Task: estimate the ML-r²SCAN+rVV10 result for C10H9PdBrNS (space group P-1).
Answer: density 2.25 g/cm³

Task: estimate the ML-DFT (r2SCAN) result for Mo2AlB6 (space group P2/m).
Answer: interband ε2 (3 eV) 14.8